Crystal	Symmetry	Method	ε2 at 1.25 eV excluding the intraband (Drude) term
LaYSi4NiPd	#38	ML-r²SCAN	19.3
Zr2Co3Ge10Pd5	#6	ML-r²SCAN	26.5
AuW3N	#221	ML-r²SCAN	34.1
InIrRuLa2	#44	ML-r²SCAN	25.9
AuZn4Y	#216	ML-r²SCAN	43.2
Ga2Au4LiY	#166	ML-r²SCAN	29.3
Y3Sc3Si3Pd19	#115	ML-r²SCAN	24.9
Al5CoAg	#123	ML-r²SCAN	27.7
Zn5V2Ta3Hf10	#123	ML-r²SCAN	29.7
Zn4Co10Pd8Rh5Au3	P2	ML-r²SCAN	39.1
Al2Sc6Ag	#38	ML-r²SCAN	28.6
Ga4Pt2La3	#12	ML-r²SCAN	32.4
Rh2AuCa2	#12	ML-r²SCAN	22.8
Mo6CeSe8	#148	ML-r²SCAN	3.61
PtAg3Ca2Ge4	#139	ML-r²SCAN	21.5
Ta8Al10GeMoW2	#164	ML-r²SCAN	35.7
LaCu4Ag2	I4/mmm	ML-r²SCAN	30.2
Sc3Pd12Au	P4/mmm	ML-r²SCAN	17.4
Al2PtPd5	#55	ML-r²SCAN	21.9
InIrCa	#12	ML-r²SCAN	18.8
Bi5Te2As3O2	#2	ML-r2SCAN+rVV10	12.2
Zn17ZrCa	#160	ML-r²SCAN	36.0
Ga3Ir2Zr	P4/mmm	ML-r²SCAN	24.6
Ca6Au5Bi	Cmmm	ML-r²SCAN	21.5
GaNi4Zr	#216	ML-r²SCAN	34.8
Ni3Pt2In8	Cmmm	ML-r²SCAN	15.6
Mg6TiGe4Ir2O6	#139	ML-r²SCAN	6.8
ZnNi2Gd	#194	ML-r²SCAN	25.3
IrNi15In13La2Ba	#139	ML-r²SCAN	26.3
Ca2LaCu9	R-3m	ML-r²SCAN	28.0
In4Fe3SnIrPt4	P-1	ML-r²SCAN	28.6
Cu9Ga2Mg	#123	ML-r²SCAN	6.1